Rough figures, taken from calculations and perturbed at random.

The approximate r2SCAN meta-GGA data give the dopant segregation energy (interface minus Ge bulk) for substitutional Be on Ge or Si sites at the Ge/Si(110) interface (incorporated dose: 1.59x10^14 at/cm2) as about 0.2 eV.
Next is Cu_i at the Si0.5Ge0.5/Si(111) heterointerface (incorporated dose: 1.95x10^14 at/cm2) (remark: another sort of site lies lower; the alloy is an ordered stand-in), where approximate HSE06 hybrid DFT puts the dopant segregation energy (interface minus Si bulk) at about 0.0 eV.
For a system consisting of Te in place of Ge or Si at the interface of Si0.5Ge0.5 on Si(001) (1.69×10¹⁴ per cm²) (remark: the alloy is an ordered stand-in), the approximate HSE06 hybrid DFT dopant segregation energy (interface minus Si bulk) is -0.05 eV.
Density functional theory with approximate HSE06 hybrid DFT puts the bulk-to-interface segregation energy ΔE_seg (AlN bulk reference) for Be in place of Al or Ga at the interface of AlN on GaN(0001) (2.85×10¹⁴ per cm²) at -0.1 eV.
The approximate HSE06 hybrid DFT dopant segregation energy (interface minus Ge bulk) for Cl_i at the GaAs/Ge(110) heterointerface (incorporated dose: 1.46x10^14 at/cm2) is -0.36 eV.
For the Si0.5Ge0.5/Ge(001) heterojunction with an interfacial Ge or Si atom replaced by Tl (incorporated dose: 1.55x10^14 at/cm2) (remark: the alloy is an ordered stand-in), approximate r2SCAN meta-GGA gives the dopant segregation energy (interface minus Ge bulk) as about 0.0 eV.
Approximate HSE06 hybrid DFT | Mn replacing Al, Ga or In at the interface of In0.5Al0.5As grown on (001) In0.5Ga0.5As (incorporated dose: 1.44x10^14 at/cm2) | bulk-to-interface segregation energy ΔE_seg (In0.5Ga0.5As bulk reference) | about 0.0 eV
As for substitutional As on Ge or Si sites at the Ge/Si0.25Ge0.75(001) interface (incorporated dose: 1.59x10^14 at/cm2) (remark: the alloy is an ordered stand-in), the dopant segregation energy (interface minus Ge bulk) with approximate HSE06 hybrid DFT comes out at -0.08 eV.
According to approximate r2SCAN meta-GGA, the bulk-to-interface segregation energy ΔE_seg (GaN bulk reference) for interstitial Cu at the Al0.25Ga0.75N/GaN(0001) interface (incorporated dose: 2.85x10^14 at/cm2) equals about -0.02 eV.
The value we adopt for the approximate r2SCAN meta-GGA bulk-to-interface segregation energy ΔE_seg (AlAs bulk reference) of Cd in place of Al or Ga at the interface of AlAs on GaAs(001) (1.56×10¹⁴ per cm²) is -0.06 eV.
In approximate HSE06 hybrid DFT, the bulk-to-interface segregation energy ΔE_seg (In0.5Ga0.5P bulk reference) associated with F as an interstitial at the interface of In0.5Al0.5P on In0.5Ga0.5P(001) (1.55×10¹⁴ per cm²) is about -0.73 eV.
Modelling Na as an interstitial at the interface of GaAs on Ge(001) (0.78×10¹⁴ per cm²) with approximate r2SCAN meta-GGA, one finds that the bulk-to-interface segregation energy ΔE_seg (GaAs bulk reference) is about -0.12 eV.
